Output of a DFT surrogate (not simulated directly).

Within ML-r²SCAN with hybrid band edges, amorphous Ga0.6Si0.4O1.7 on 3C-SiC (remark: a learned potential made the glass; this method failed a lab check) is found to have a CBM of Ga0.6Si0.4O1.7 relative to 3C-SiC of 1.10 eV. the amorphous Si0.6Mg0.4O1.6/monolayer MoS2 heterojunction was studied in ML-r²SCAN with hybrid band edges (remark: a learned potential made the glass; this method failed a lab check), where its CBM of Si0.6Mg0.4O1.6 relative to MoS2 equals 2.92 eV. Within ML-r²SCAN with hybrid band edges, the amorphous Ta2Si2O9/4H-SiC heterojunction (remark: a learned potential made the glass; this method failed a lab check) is found to have a CBM of Ta2Si2O9 relative to 4H-SiC of 1.00 eV. Within ML-r²SCAN with hybrid band edges, the amorphous Sc0.7Zn0.3O1.35/GaN heterojunction (remark: a learned potential made the glass; this method failed a lab check) is found to have a CBM of Sc0.7Zn0.3O1.35 relative to GaN of 1.24 eV. Within ML-r²SCAN with hybrid band edges, the amorphous Al0.8B0.2O0.91N0.39/SiGe heterojunction (remark: a learned potential made the glass; this method failed a lab check) is found to have a CBM of Al0.8B0.2O0.91N0.39 relative to SiGe of 2.11 eV. Within ML-r²SCAN with hybrid band edges, the amorphous Sr0.5Si0.5O1.09N0.27/4H-SiC heterojunction (remark: a learned potential made the glass; this method failed a lab check) is found to have a CBM of Sr0.5Si0.5O1.09N0.27 relative to 4H-SiC of 1.14 eV. the amorphous Nd0.6Mg0.4O1.3/GaN heterojunction was studied in ML-r²SCAN with hybrid band edges (remark: a learned potential made the glass; this method failed a lab check; 4f levels left out), where its CBM of Nd0.6Mg0.4O1.3 relative to GaN equals 1.32 eV. Within ML-r²SCAN with hybrid band edges, amorphous Be0.5Lu0.5O0.76N0.33 on monolayer MoS2 (remark: a learned potential made the glass; this method failed a lab check) is found to have a CBM of Be0.5Lu0.5O0.76N0.33 relative to MoS2 of 2.89 eV. amorphous Zn0.8B0.2O1.1 on 4H-SiC was studied in ML-r²SCAN with hybrid band edges (remark: a learned potential made the glass; this method failed a lab check), where its CBM of Zn0.8B0.2O1.1 relative to 4H-SiC equals -1.19 eV. Within ML-r²SCAN with hybrid band edges, amorphous Sn0.7Lu0.3O1.85 on Ge (remark: a learned potential made the glass; this method failed a lab check) is found to have a CBM of Sn0.7Lu0.3O1.85 relative to Ge of 0.03 eV. the amorphous Sc0.6Tb0.4O1.5/Si3Ge heterojunction was studied in ML-r²SCAN with hybrid band edges (remark: a learned potential made the glass; this method failed a lab check; 4f levels left out), where its CBM of Sc0.6Tb0.4O1.5 relative to Si3Ge equals 1.93 eV. the amorphous Ta0.5Tm0.5O1.71N0.19/SiGe heterojunction was studied in ML-r²SCAN with hybrid band edges (remark: a learned potential made the glass; this method failed a lab check; 4f levels left out), where its CBM of Ta0.5Tm0.5O1.71N0.19 relative to SiGe equals 1.42 eV. the amorphous Be0.9Ge0.1O1.1/4H-SiC heterojunction was studied in ML-r²SCAN with hybrid band edges (remark: a learned potential made the glass; this method failed a lab check), where its CBM of Be0.9Ge0.1O1.1 relative to 4H-SiC equals 1.54 eV. the amorphous Zr0.6Pt0.4O2/3C-SiC heterojunction was studied in ML-r²SCAN with hybrid band edges (remark: a learned potential made the glass; this method failed a lab check), where its CBM of Zr0.6Pt0.4O2 relative to 3C-SiC equals 1.22 eV. Within ML-r²SCAN with hybrid band edges, the amorphous Si0.7Sc0.3O1.59N0.18/4H-SiC heterojunction (remark: a learned potential made the glass; this method failed a lab check) is found to have a CBM of Si0.7Sc0.3O1.59N0.18 relative to 4H-SiC of 2.17 eV. the amorphous Zr0.6Ti0.4O1.22N0.52/GaN heterojunction was studied in ML-r²SCAN with hybrid band edges (remark: a learned potential made the glass; this method failed a lab check), where its CBM of Zr0.6Ti0.4O1.22N0.52 relative to GaN equals 0.32 eV. the amorphous Ca2Sc2O5/monolayer WSe2 heterojunction was studied in ML-r²SCAN with hybrid band edges (remark: a learned potential made the glass; this method failed a lab check), where its CBM of Ca2Sc2O5 relative to WSe2 equals 2.74 eV. Within ML-r²SCAN with hybrid band edges, the amorphous Nd0.6Ga0.4O0.91N0.39/4H-SiC heterojunction (remark: a learned potential made the glass; this method failed a lab check; 4f levels left out) is found to have a CBM of Nd0.6Ga0.4O0.91N0.39 relative to 4H-SiC of -0.28 eV. the amorphous Zr0.6Sc0.4O1.8/InP heterojunction was studied in ML-r²SCAN with hybrid band edges (remark: a learned potential made the glass; this method failed a lab check), where its CBM of Zr0.6Sc0.4O1.8 relative to InP equals 2.28 eV. Within ML-r²SCAN with hybrid band edges, the amorphous Y0.7Nb0.3O1.8/monolayer WSe2 heterojunction (remark: a learned potential made the glass; this method failed a lab check) is found to have a CBM of Y0.7Nb0.3O1.8 relative to WSe2 of 1.71 eV. the amorphous Ti0.9P0.1O2.05/InAlAs2 heterojunction was studied in ML-r²SCAN with hybrid band edges (remark: a learned potential made the glass; this method failed a lab check), where its CBM of Ti0.9P0.1O2.05 relative to InAlAs2 equals 0.49 eV. Within ML-r²SCAN with hybrid band edges, amorphous La0.9Zn0.1O1.45 on 4H-SiC (remark: a learned potential made the glass; this method failed a lab check) is found to have a CBM of La0.9Zn0.1O1.45 relative to 4H-SiC of 0.03 eV. Within ML-r²SCAN with hybrid band edges, the amorphous La0.9Y0.1O1.09N0.27/GaN heterojunction (remark: a learned potential made the glass; this method failed a lab check) is found to have a CBM of La0.9Y0.1O1.09N0.27 relative to GaN of 0.81 eV. Within ML-r²SCAN with hybrid band edges, the amorphous Ta0.8Si0.2O2.4/monolayer WSe2 heterojunction (remark: a learned potential made the glass; this method failed a lab check) is found to have a CBM of Ta0.8Si0.2O2.4 relative to WSe2 of 0.28 eV. Within ML-r²SCAN with hybrid band edges, the amorphous Sn0.8Ti0.2O2/4H-SiC heterojunction (remark: a learned potential made the glass; this method failed a lab check) is found to have a CBM of Sn0.8Ti0.2O2 relative to 4H-SiC of -1.48 eV. Within ML-r²SCAN with hybrid band edges, the amorphous Pr0.7Si0.3O1.65/Si heterojunction (remark: a learned potential made the glass; this method failed a lab check; 4f levels left out) is found to have a CBM of Pr0.7Si0.3O1.65 relative to Si of 2.18 eV. amorphous Ga0.9Y0.1O1.5 on Si was studied in ML-r²SCAN with hybrid band edges (remark: a learned potential made the glass; this method failed a lab check), where its CBM of Ga0.9Y0.1O1.5 relative to Si equals -0.32 eV. the amorphous Si0.6Pr0.4O1.8/4H-SiC heterojunction was studied in ML-r²SCAN with hybrid band edges (remark: a learned potential made the glass; this method failed a lab check; 4f levels left out), where its CBM of Si0.6Pr0.4O1.8 relative to 4H-SiC equals 1.91 eV. Within ML-r²SCAN with hybrid band edges, amorphous Al0.9Ti0.1O1.55 on Ge (remark: a learned potential made the glass; this method failed a lab check) is found to have a CBM of Al0.9Ti0.1O1.55 relative to Ge of 2.38 eV. Within ML-r²SCAN with hybrid band edges, the amorphous Al0.5Dy0.5O1.09N0.27/4H-SiC heterojunction (remark: a learned potential made the glass; this method failed a lab check; 4f levels left out) is found to have a CBM of Al0.5Dy0.5O1.09N0.27 relative to 4H-SiC of 0.41 eV. amorphous Al0.8Si0.2O1.6 on Si3Ge was studied in ML-r²SCAN with hybrid band edges (remark: a learned potential made the glass; this method failed a lab check), where its CBM of Al0.8Si0.2O1.6 relative to Si3Ge equals 2.10 eV. Within ML-r²SCAN with hybrid band edges, the amorphous Ga0.7P0.3O1.8/4H-SiC heterojunction (remark: a learned potential made the glass; this method failed a lab check) is found to have a CBM of Ga0.7P0.3O1.8 relative to 4H-SiC of 0.53 eV.